* Ag3 La4 Pt1 (Pmm2): ML-DFT (r2SCAN) elastic tensor component C$_{33}$ 73 GPa
* Ce1 P2 Sb2 Ti3 (P3m1): ML-DFT (r2SCAN) bulk modulus B 101 GPa
* Al1 K1 O11 S2 V2 (P2$_{1}$): ML-r²SCAN+U F$_{vib}$(600 K) -13 meV per atom
* Ba4 C1 Ge2 N1 (P$\bar{3}$m1): ML-DFT (r2SCAN) dip position in the reflection spectrum 516 nm